Estimates, from a fitted model

# ML-estimated band gap E_g [eV]; ML-estimated highest phonon frequency [meV]
Zn0.7S0.84Ga0.3P0.16 = 2.73 50.3
Nd0.98P0.81S0.2Te1.01 = 0.76 43.3
Mg3.68Zn0.32GeSe6Ni0.005 = 2.39 42.4
Rb2TcF9 = 3.06 86.4
monoclinic LiCuPSe3 (P2_1/c) = 1.86 60.0
KCuGeSe3 = 1.52 37.4
Cs2RbBiCl6 = 3.34 32.7
Ru0.2Pb0.8WO4 = 2.34 120
Tm0.08Er0.92Ni0.96Sb = 0.16 24.8
Cu0.015Li0.035HfSe2 = 1.23 29.6
Sr3SiAs2Se8 = 1.64 54.6
KZr0.79W1.21O6 = 3.72 121
LaP0.8S4As0.2 = 3.16 71.2
Rb3Re3I4O4 = 1.71 90.0
Si0.05Te0.95Pb0.9S0.1 = 0.39 9.96
Rb2EuGeS4 = 2.39 48.2
YKCdSe3 = 2.55 27.1
FeCd4As0.7Br5.3 = 2.18 28.8
hexagonal Ga0.99Eu0.01N (P6_3mc) = 3.28 88.0
NaNb1.6PS10V0.4 = 1.50 79.2
AlAgI4 = 3.99 40.8
Lu0.71Er0.29VO4 = 3.65 112
Eu0.8Lu0.2Te = 1.71 16.7
Cs2Nb0.6Ta0.4CuSe4 = 1.99 39.0
La0.9Y0.1H3 = 2.02 194
NbAg0.96Cu0.04S2O7 = 2.71 143
V6CoPb4W2O24 = 2.10 122
CsPbBr2.14Cl0.86 = 2.45 17.5
In2Pd3PtO8 = 1.51 81.9
CsInO2 (R-3m) = 3.45 62.1
TlFeTe2 = 0.24 26.9
La0.46Bi1.54S3 = 0.92 36.2